# Values estimated by a neural network for materials that may not exist (not calculations)

| formula | symmetry | theory | reflectance at a wavelength of 450 nm [%] |
|---|---|---|---|
| SnNi5Al5ZrCa2 | C2/m | ML-r²SCAN | 49 |
| AlAu2Hf | P63/mmc | ML-r²SCAN | 49 |
| Nb3MnB7 | Cmcm | ML-r²SCAN | 54 |
| CuMg | P63/mmc | ML-r²SCAN+rVV10 | 72 |
| La4Cu3O4W4 | I-42m | ML-r²SCAN | 44 |
| Ru2PtCaSi | Imm2 | ML-r²SCAN | 55 |
| ZnNi2Ca2 | C2/c | ML-r²SCAN | 55 |
| AlZrAu6 | Ama2 | ML-r²SCAN | 53 |
| In5Ru | I-4 | ML-r²SCAN | 59 |
| Rh3MoBi4O12 | Pc | ML-r²SCAN+rVV10 | 30 |
| HgAu4Pd7 | I-4c2 | ML-r²SCAN | 54 |
| CuCo6Ni | P-6m2 | ML-r²SCAN | 67 |